Properties predicted by machine learning for materials that may not exist:

| Crystal | Method | Remark | Estimated optical gap E_opt from Tauc extrapolation [eV] |
|---|---|---|---|
| amorphous 63SiO2·21.2Na2O·15.8ZrO2 | ML-r2SCAN with HSE06's shift | a learned potential made the glass; this method failed a lab check | 5.83 |
| amorphous Ga35Sn23Se23Te19 | ML-r2SCAN with HSE06's shift | a learned potential made the glass; this method failed a lab check | 0.63 |
| amorphous Si40Cu32Ca14Lu14 oxide | ML-r2SCAN with HSE06's shift | a learned potential made the glass; this method failed a lab check | 4.37 |
| amorphous 77CaO·23ZrO2 | ML-r2SCAN with HSE06's shift | a learned potential made the glass; this method failed a lab check | 4.90 |
| amorphous 63.2ZrO2·19.9HfO2·9.4Ta2O5·7.6Sc2O3 | ML-r2SCAN with HSE06's shift | a learned potential made the glass; this method failed a lab check | 4.98 |
| amorphous Sn66In34 oxide | ML-r2SCAN with HSE06's shift | a learned potential made the glass; this method failed a lab check | 2.11 |
| amorphous 52.7SiO2·21.6P2O5·13.5Al2O3·12.2BaO | ML-r2SCAN with HSE06's shift | a learned potential made the glass; this method failed a lab check | 7.21 |
| amorphous Ti63Sc37 oxide | ML-r2SCAN with HSE06's shift | a learned potential made the glass; this method failed a lab check | 4.20 |